Surrogate-model predictions

Compound; Method; Remark; Work of separation [J/m²]
P63/mmc TaS2(0001) on P63/mmc CuS(0001); surrogate r2SCAN+rVV10; -; 1.01
Fm-3m ThGe(100) on P63/mmc V2GaC(10-10); surrogate r2SCAN+rVV10; -; 1.77
tetragonal Nb3B2(110) deposited on C40 TaGe2(0001); surrogate r2SCAN+rVV10; -; 4.17
hexagonal SrIn2P2(0001) deposited on trigonal La2O2S(0001); surrogate r2SCAN+rVV10; -; 0.81
B2 HoRh(110) deposited on cubic FeSi(110); surrogate r2SCAN+rVV10; this method failed a lab check: work of separation; 3.28
Pmmn RuB2(110) on Im-3m Mo(110); surrogate r2SCAN+rVV10; -; 5.16
orthorhombic SrRuO3(010) deposited on tetragonal Cu2ZnSnSe4(100); surrogate r2SCAN+rVV10; this method failed a lab check: work of separation; 1.09
fcc Pt(111) deposited on hexagonal Re(0001); surrogate r2SCAN+rVV10; -; 5.93